compound; symmetry; system; theory; remark; result
CsCuTc₂O₈; P3̄, No. 147; neutral oxygen-site vacancy, O-rich; ML-DFT-r2SCAN; -; defect formation enthalpy ΔHf 3.40 eV
amorphous Ge25Sb14Te61; -; -; ML-r2SCAN with HSE06's shift; "a learned potential made the glass; this method failed a lab check"; predicted optical band gap (Tauc) 0.52 eV
Ru(101̄0) contact to 1L PtSe₂; -; -; ML-r2SCAN+rVV10 with HSE06 band edges; this method failed a lab check; n-type barrier height 1.32 eV
NiGaSb; R3̄m, No. 166; -; ML-DFT-r2SCAN; -; plasma frequency 5.90 eV
KBaFe₃Co₃ (100); Amm2, No. 38; -; ML-RPBE; -; CH₃ adsorption energy using the revised PBE functional of Hammer, Hansen and Nørskov 0.63 eV
mercury selenide (HgSe); P3₂21, No. 154; lanthanum atom occupying a mercury lattice site; ML-DFT-HSE06; further charges may be stable; (1+/0) defect level above the top of the valence band 1.43 eV
potassium tetrathionate (KS₂O₃); Cc, No. 9; nitrogen atom occupying an oxygen lattice site; ML-DFT-HSE06; further charges may be stable; (0/1−) defect level above the top of the valence band 2.20 eV
LiYMg₂S₄; P2/m, No. 10; -; ML-DFT-r2SCAN; -; E_f -1.88 eV atom⁻¹
V2Pd4Zn3; C2/m; -; ML-DFT-r2SCAN; -; E_f -0.38 eV atom⁻¹
Cs₂PuBr₄Cl₂; C2/m, No. 12; -; ML-DFT-HSE06; -; predicted energy gap 2.29 eV
Ba₃Ge₄; Fmm2, No. 42; -; ML-DFT-r2SCAN; -; K0 34.8 GPa
Cs₃PS₄; Pnma, No. 62; V_S migration, ion charge: -2, path: the easiest; ML-HSE06 on a learned potential's paths; -; migration energy ΔEm 0.62 eV
BaTl2Se4S4; Cm; -; ML-r2SCAN+rVV10; -; r2SCAN-BTE orientationally averaged lattice thermal conductivity at 300 K in the isotopically pure limit 0.40 W m⁻¹ K⁻¹
Pmc2₁ AlGaN₂(110) [wurtzite (10-10)] on P6₃/mmc MoS₂(0001); -; -; ML-r2SCAN+rVV10; this method failed a lab check; work of separation W_sep 0.44 J/m2
interface of CdZnO (Cd fraction 0.25) with GaN, (0001) orientation, at the in-plane lattice constant of ZnO; -; -; ML-HSE06 + SOC; this method failed a lab check; barrier height for electrons going from the first layer to the second layer 0.84 eV
Co3GaGe8; Pm-3m; -; ML-r2SCAN, quasi-harmonic to first order; -; αV/3 at 300 K (r2SCAN) 13.1 10⁻⁶/K